Estimated by a model fitted to DFT

estimated HSE06 hybrid DFT predicts that the complex formed by a Mg-for-In substitution and an O-for-As substitution in CuAu-I ordered In0.5Ga0.5As (ordered alloy) has a binding energy Eb for Mg_In^{-} + O_As^{+} → (Mg_In–O_As)^{0} (energy released on pairing) of 0.85 eV. ML-predicted HSE06 hybrid DFT predicts that the complex formed by an Ag-for-Zr substitution and a Cd-for-Zr substitution in monoclinic ZrO2 has a binding energy Eb for Ag_Zr^{0} + Cd_Zr^{0} → (Ag_Zr–Cd_Zr)^{0} (energy released on pairing) of 0.81 eV.